Output of a DFT surrogate (not calculations)

At the ML-r2SCAN level, La5Ho3S12 in I212121 (at 300 K) shows a frequency ω at which the normalized cumulative κL reaches 90% of 90 1/cm.

According to ML-r2SCAN, Ge1 P4 Sn1 Zn2 in I-4 (evaluated at temperature T = 300 K) has a frequency ω at which the normalized cumulative κL reaches 90% of 95 1/cm.

According to ML-r2SCAN, Cd2 P4 Si1 Sn1 in I-4 (evaluated at temperature T = 300 K) has a frequency ω at which the normalized cumulative κL reaches 90% of 71.8 1/cm.

At the ML-r2SCAN level, Al1 F6 K2 Li1 in Fm-3m (evaluated at temperature T = 300 K) shows a frequency ω at which the normalized cumulative κL reaches 90% of 243 1/cm.

At the ML-r2SCAN+rVV10 level, ordered Zn0.5Mg0.5Se in P3m1 (evaluated at temperature T = 300 K) shows a frequency ω at which the normalized cumulative κL reaches 90% of 102 1/cm.

At the ML-r2SCAN level, Al2 Ba11 Fe1 O21 Ta2 in R3m (evaluated at temperature T = 300 K) shows a frequency ω at which the normalized cumulative κL reaches 90% of 148 1/cm.

According to ML-r2SCAN, O5 Sr1 Ta1 Yb1 in C2/c (evaluated at temperature T = 300 K) has a frequency ω at which the normalized cumulative κL reaches 90% of 247 1/cm.

At the ML-r2SCAN+U+rVV10 level, Cl6 Co1 Rb1 Sc1 in C2 (evaluated at temperature T = 300 K) shows a frequency ω at which the normalized cumulative κL reaches 90% of 112 1/cm.

According to ML-r2SCAN+rVV10, ordered GeSe0.5S0.5 in P-1 (evaluated at temperature T = 300 K) has a frequency ω at which the normalized cumulative κL reaches 90% of 103 1/cm.

According to ML-r2SCAN, CaSi2SnO6 in Amm2 (at 300 K) has a frequency ω at which the normalized cumulative κL reaches 90% of 327 1/cm.

At the ML-r2SCAN level, Ca2V2Ag6GeS11 in Cmc21 (at 300 K) shows a frequency ω at which the normalized cumulative κL reaches 90% of 108 1/cm.

At the ML-r2SCAN+U level, Mn4 O12 Ru1 Sr1 Zn1 in P-31c (evaluated at temperature T = 300 K) shows a frequency ω at which the normalized cumulative κL reaches 90% of 249 1/cm.